Values estimated by a neural network for real and hypothetical materials

ML-r²SCAN run on V3Mo3Fe [P21/m, monoclinic] finished: plasma energy ħω_p = 3.72 eV
ML-r²SCAN run on LaCuSi (10-13) [P63/mmc, hexagonal] finished: work function Φ = 2.93 eV
ML-r²SCAN run on Ba3CaC6N2 [P21/c, monoclinic], temperature: 300 finished: κL (avg., isotopically pure, 300 K, r2SCAN-BTE) = 1.43 W/mK
ML-DD-RSH-CAM run on zirconium titanate [P2/c, monoclinic], O vacancy defect (remark: further charges may be stable) finished: (0/+) thermodynamic transition level above the valence band edge = 4.71 eV
ML-r²SCAN with HSE06 band edges run on Be6Hg2Se3S5 [P-1, triclinic], N dopant on a S site, at the defect's most favorable μ limit (remark: further charges may be stable) finished: formation energy (EF = Eg/2) = 1.93 eV
ML-r²SCAN+rVV10 with HSE06 band edges run on Pnnm In4Se3(010) on Pm-3m Ca3PN(110) finished: VBM of In4Se3 relative to Ca3PN = -0.43 eV
ML-r²SCAN+U and HSE06 run on BeV2O6 [P-1] finished: electronic dielectric constant = 3.70
ML-PBEsol run on Y2BiTe [I41/amd, tetragonal] finished: incompressibility = 63 GPa
ML-r²SCAN run on amorphous Al41Sc36Si15Ti8 oxide (remark: a learned potential made the glass) finished: estimated E_gap (incl. tail states) = 3.43 eV
ML-r²SCAN+rVV10 run on Ag18Au4Hg16Zn11S10 [P-4m2, tetragonal] finished: ΔEf = -0.16 eV/atom
ML-r²SCANh run on BaCaNb2O7 [R3] finished: electronic dielectric constant = 4.36
ML-r²SCAN+rVV10 run on KMg(NO3)Cl2 [P63/mmc, hexagonal] finished: average electron effective mass = 3.7 mₑ
ML-r²SCAN run on Ba6Ta2Mn8O23 [P4/nmm, tetragonal] finished: incompressibility = 150 GPa
ML-r²SCAN run on Er2TiS5 (100) [C2/m, monoclinic] (remark: 4f levels left out) finished: ionization energy = 6.36 eV
ML-r²SCAN run on a-ZrO2 with a crystalline Mo3SnN4 overlayer (remark: a learned potential made the glass; this method failed a lab check) finished: effective work function = 4.03 eV
ML-r²SCAN run on Ag2HgSnS4 [P4/m] finished: shear modulus = 9.8 GPa